# Properties predicted by machine learning for real and hypothetical materials (not first-principles results)

Y2AgZn4Si3 (P-4m2) was studied in ML-DFT-r2SCAN, where its bare Drude plasma energy equals 3.53 eV. SrAl$_2$ZrAs$_4$ (R3m, no. 160) was studied in ML-DFT-r2SCAN, where its bare Drude plasma energy equals 1.45 eV. Mn$_3$Si$_4$Pd$_8$Rh (P4/mmm, no. 123) was studied in ML-DFT-r2SCAN, where its bare Drude plasma energy equals 4.10 eV. CaPd$_2$AgB (P4mm, no. 99) was studied in ML-DFT-r2SCAN, where its bare Drude plasma energy equals 4.12 eV. Within ML-r²SCAN+rVV10, Ca$_4$La$_2$Lu$_3$O$_2$ (I4/mmm, no. 139) is found to have a bare Drude plasma energy of 2.18 eV. Within ML-DFT-r2SCAN, ScPd6As (P4/mmm) is found to have a bare Drude plasma energy of 3.43 eV. Within ML-DFT-r2SCAN, Mg$_3$Ag$_4$Fe$_4$ (Immm, no. 71) is found to have a bare Drude plasma energy of 4.88 eV. Ta2Rh5Hf (Pbam) was studied in ML-DFT-r2SCAN, where its bare Drude plasma energy equals 2.89 eV.